Predictions of a model fitted to DFT for real and hypothetical materials (not first-principles results)

Calculations on P63/mmc GaS(0001) on P4/nmm BaHfN2(001) with ML-r2SCAN+rVV10 with HSE06 band edges yield a valence offset (film less substrate) of -1.67 eV.
Calculations on amorphous Ta48Ti28Zr24 oxide with ML-r2SCAN+rVV10 (remark: a learned potential made the glass) yield a density of 6.34 g/cm³.
Calculations on TiTe$_{2}$/1L PdS$_{2}$ with ML-r2SCAN+rVV10 yield a unrelaxed work of separation of 0.27 J/m².
Calculations on Im-3m Na(110) on Fm-3m Fe3Si(100) with ML-r2SCAN+rVV10 (remark: this method failed a lab check) yield a work of separation of 1.18 J/m².